Within ML-HSE06+D3, Lu2CdO4 (Fd-3m, cubic) is found to have a predicted Eg (with SOC) of 3.7 eV.
Within ML-HSE, CsLuS2 (P63/mmc) is found to have a predicted Eg (with SOC) of 3.0 eV.
Within ML-r²SCAN, Ba8NiPd2Sb (P2/m) is found to have a predicted Eg (with SOC) of 0.0 eV.
Ta3V2W2 (C2/m) was studied in ML-r²SCAN, where its predicted Eg (with SOC) equals 0.0 eV.
Within ML-r²SCAN, CsY2AgS4 (Cmcm, orthorhombic) is found to have a predicted Eg (with SOC) of 1.7 eV.
Ge3Se2Te6 (R-3m) was studied in ML-r2SCAN+rVV10, where its predicted Eg (with SOC) equals 0.0 eV.
Within ML-HSE, MgLa2S2F4 (I4/mmm, tetragonal) is found to have a predicted Eg (with SOC) of 2.8 eV.
La2SbO5 (Pnma, orthorhombic) was studied in ML-r2SCAN+rVV10, where its predicted Eg (with SOC) equals 1.0 eV.
Within ML-HSE, C12H7F4I2BrO (P-1, triclinic) is found to have a predicted Eg (with SOC) of 4.1 eV.
Within ML-r2SCAN+U, Cr2SnTeO8 (Cmmm, orthorhombic) is found to have a predicted Eg (with SOC) of 1.6 eV.
CsPO3 (C222_1, orthorhombic) was studied in ML-r²SCAN, where its predicted Eg (with SOC) equals 5.7 eV.
BaAu11Ga (C2/m, monoclinic) was studied in ML-r²SCAN, where its predicted Eg (with SOC) equals 0.0 eV.
glaserite-type K3YV2O8 was studied in ML-HSE, where its predicted Eg (with SOC) equals 4.9 eV.
TaNb2O7F (Cmmm, orthorhombic) was studied in ML-r²SCAN, where its predicted Eg (with SOC) equals 2.2 eV.
Within ML-r2SCAN+rVV10, Nb3Si2SbTeS9 (C2/m, monoclinic) is found to have a predicted Eg (with SOC) of 0.4 eV.
Within ML-r2SCAN+rVV10, Ni2Bi2Se5 (Ima2, orthorhombic) is found to have a predicted Eg (with SOC) of 0.0 eV.